ML-r²SCAN predicts that Nb2Co5 [C2/m] has a ΔH$_{f}$ of -0.03 eV atom⁻¹. ML-r2SCAN+rVV10 predicts that a neutral Se vacancy in W2SeS3 [P3m1] (Se-rich) has a formation enthalpy of 2.89 eV. ML-r2SCAN+U gives hexagonal CrO$_{2}$F [No. 176] a ΔH$_{f}$ of -1.99 eV atom⁻¹. ML-r2SCAN, quasi-harmonic to first order predicts that orthorhombic Fe$_{5}$Ga$_{3}$Ge$_{2}$ [No. 63] has a mean linear thermal expansion coefficient at 300 K from r2SCAN of 14.3 10⁻⁶/K. ML-r²SCAN gives orthorhombic Sc$_{5}$MgPt$_{6}$ [No. 71] a predicted band gap of 0.00 eV. ML-r²SCAN gives triclinic PtGa$_{24}$B$_{7}$N$_{32}$ [No. 1] a compression modulus of 208 GPa. ML-r2SCAN+rVV10 gives glassy Si$_{0.83}$Al$_{0.17}$O$_{x}$N$_{y}$ (N/(N+O) = 0.49) (remark: a learned potential made the glass) a tensile modulus of 167 GPa. ML-r²SCAN gives SbTc on amorphous HfO2 (remark: a learned potential made the glass; this method failed a lab check) a gate electrode EWF of 4.61 eV. ML-r²SCAN predicts that MgCaGe2N4 [I-4] has a static ε$_{r}$ of 11.7. ML-r2SCAN+rVV10 gives an orthorhombic Si$_{2}$N$_{2}$O(110)/hexagonal WSe$_{2}$(0001) stack (remark: this method failed a lab check) a W$_{sep}$ of 0.36 J m⁻². ML-HSE06 predicts that the (001) surface of BaLa2Si2O7F2 [P-1] (from the bulk band edges) has an ionisation energy of 6.83 eV. ML-r²SCAN predicts that rhombohedral GaNi$_{3}$Cu$_{2}$ [No. 160] has a shear modulus μ of 67 GPa. ML-r2SCAN+rVV10 predicts that monoclinic Li$_{2}$Sb$_{5}$Au$_{3}$S$_{15}$ [No. 12] has a ΔH$_{f}$ of -0.32 eV atom⁻¹. ML-r2SCAN+rVV10 predicts that glassy Al$_{2}$O$_{3}$-SrO-HfO$_{2}$-SiO$_{2}$ (36.1 mol% Al$_{2}$O$_{3}$, 12.2 mol% HfO$_{2}$ and 8.2 mol% SiO$_{2}$, balance SrO) (remark: a learned potential made the glass) has a tensile modulus of 89 GPa. ML-r2SCAN+rVV10 gives glassy Se$_{52}$Te$_{18}$Ag$_{16}$Ge$_{14}$ (remark: a learned potential made the glass) a tensile modulus of 24.3 GPa. ML-r2SCAN+rVV10 gives orthorhombic Cs$_{2}$Te [No. 62] a compression modulus of 12.2 GPa.